Predictions of a model fitted to DFT for real and hypothetical materials (not calculations)

Within ML-PBEsol, LaScAl2Co4Pd3 [F-43m] is found to have a formation energy per atom of -0.42 eV per atom.